{"compound": "hexagonal Gd3NiAlS7 (gadolinium nickel aluminum sulfide)", "space_group": "P63, No. 173", "system": "Ni_Gd defect, growth conditions giving the lowest defect formation energy", "method": "ML-r²SCAN+rVV10 with HSE06 band edges", "remark": "further charges may be stable", "formation energy with the Fermi level at midgap [eV]": 1.27}
{"compound": "CaZn2Cu4GeS8", "space_group": "Pc", "system": "Al on Zn's site, in the growth that favours it most", "method": "ML-r²SCAN with HSE06 band edges", "remark": "further charges may be stable", "formation energy with the Fermi level at midgap [eV]": 0.57}
{"compound": "kieserite (MgSO4·H2O)", "system": "Co_O defect, growth conditions giving the lowest defect formation energy", "method": "ML-r²SCAN with HSE06 band edges", "remark": "further charges may be stable", "formation energy with the Fermi level at midgap [eV]": 3.86}
{"compound": "triclinic ordered Ga0.5Al1.5O3", "space_group": "P-1, No. 2", "system": "Zn_Ga defect, growth conditions giving the lowest defect formation energy", "method": "ML-r²SCAN with HSE06 band edges", "remark": "further charges may be stable", "formation energy with the Fermi level at midgap [eV]": 0.84}
{"compound": "ZnAl2GeN4", "space_group": "I-42m", "system": "Ga on Ge's site", "method": "an ML model of the study of a defect (r²SCAN, against HSE06's band edges)", "remark": "further charges may be stable", "E_f(defect) at E_F = (E_V + E_C)/2 for the most favorable chemical potentials [eV]": 0.97}
{"compound": "trigonal Lu4HfZrO10 (lutetium hafnium zirconium oxide)", "space_group": "P3, No. 143", "system": "Lu_i defect, growth conditions giving the lowest defect formation energy", "method": "ML-r²SCAN with HSE06 band edges", "remark": "further charges may be stable", "formation energy with the Fermi level at midgap [eV]": 0.78}
{"compound": "monoclinic AgZnInTe3 (silver zinc indium telluride)", "space_group": "Cm, No. 8", "system": "Sr_Ag defect, growth conditions giving the lowest defect formation energy", "method": "ML-r²SCAN+rVV10 with HSE06 band edges", "remark": "further charges may be stable", "formation energy with the Fermi level at midgap [eV]": 1.77}
{"compound": "monoclinic Li3Mg2USe6 (lithium magnesium uranium selenide)", "space_group": "C2/m, No. 12", "system": "Li_U defect, growth conditions giving the lowest defect formation energy", "method": "ML-r²SCAN with HSE06 band edges", "remark": "further charges may be stable", "formation energy with the Fermi level at midgap [eV]": 1.42}
{"compound": "tetragonal BaSr3Hf4O12 (barium strontium hafnium oxide)", "space_group": "I4mm, No. 107", "system": "H_i defect", "method": "an ML model of the study of a defect (r²SCAN, against HSE06's band edges)", "remark": "further charges may be stable", "E_f(defect) at E_F = (E_V + E_C)/2 for the most favorable chemical potentials [eV]": 1.04}
{"compound": "PbCl2-type CaF2", "system": "O_F defect, growth conditions giving the lowest defect formation energy", "method": "ML-r²SCAN with HSE06 band edges", "remark": "further charges may be stable", "formation energy with the Fermi level at midgap [eV]": 0.81}
{"compound": "RaTiO3", "space_group": "C2221", "system": "Ti vacancy, in the growth that favours it most", "method": "ML-r²SCAN with HSE06 band edges", "remark": "further charges may be stable", "formation energy with the Fermi level at midgap [eV]": 1.45}
{"compound": "monoclinic InSeCl", "space_group": "P21/c, No. 14", "system": "Pd_In defect", "method": "an ML model of the study of a defect (r²SCAN+rVV10, against HSE06's band edges)", "remark": "further charges may be stable", "E_f(defect) at E_F = (E_V + E_C)/2 for the most favorable chemical potentials [eV]": 1.72}